At the ML-r2SCAN level, CeAgSn (P-62m) shows a formation energy with spin-orbit coupling of -0.6 eV/atom.

At the ML-r²SCAN+rVV10 level, Ba2Cu2ThSe5 (C2/m) shows a formation energy with spin-orbit coupling of -1.7 eV/atom.

At the ML-r²SCAN+rVV10 level, Mo2CrVMgS8 (No. 8) shows a formation energy with spin-orbit coupling of -1.1 eV/atom.

According to ML-r2SCAN, TiZrSc2P4 (No. 10) has a formation energy with spin-orbit coupling of -1.5 eV/atom.